Within ML-r2SCAN+rVV10, BiNa7Ge3S12 (space group P312) is found to have a heat of formation of -0.9 eV per atom.

Within ML-r2SCAN+U, Ta4Ni5Ba10O30 (space group R-3m) is found to have a heat of formation of -2.6 eV per atom.